A fitted model's guesses (not first-principles results):

With ML-r²SCAN, we obtain for tetragonal Sr2Sc5In3O2 (I4/mmm, no. 139) a K_0 of 55 GPa.

Calculations on the (011) surface of orthorhombic GeNb2O5 (Pmmm, no. 47) with ML-RPBE yield an energy of nitrogen adsorption with the revised Perdew–Burke–Ernzerhof (RPBE) functional of 0.24 eV.